Surrogate-model predictions

Cu3Au(111) on LiCl(110) (rock salt structure) | estimated r2SCAN+rVV10 (remark: this method failed a lab check: a work of adhesion's change between two substrates) | interface separation energy 0.44 J m⁻²
Ta5B6(010) (Cmmm) grown on Mo2GaC(10-10) (P63/mmc) | estimated r2SCAN+rVV10 | work of separation per unit area 3.24 J m⁻²
NbAs(001) (I41md) grown on ScB2(0001) (P6/mmm) | estimated r2SCAN+rVV10 | work of separation per unit area 5.18 J m⁻²
OsSb2(010) (Pnnm) grown on MgF2(110) (P42/mnm) | estimated r2SCAN+rVV10 | work of separation per unit area 0.35 J m⁻²